Calculated results with some random noise added

crystal; case; theory; remark; binding energy of the complex formed via F_O(+1) + La_Hf(+1) → F_O–La_Hf(+2) [eV]
monoclinic HfO2; substitutional F on the O sublattice next to La replacing a Hf atom; approximate HSE06; "the host may rearrange around F_O–La_Hf(+2); the host may rearrange around La_Hf(+1)"; 0.36